Estimates, from a fitted model

ML-estimated volume per atom [Å³/atom]:
yttrium molybdenum oxide Y26Mo10O69: 12.88
B6 F2 Pb3 Se11 (P2_1): 20.9
Ge3 Hf2 Rb4 S12: 26.8
Pnma Sc3Ga6O2: 15.75
H2 Mn3 O5 P9 Tb1: 15.34
B2 C2 Cd1: 10.21
YPPt: 18.64
Fe2H4C2Re2O9F2: 12.75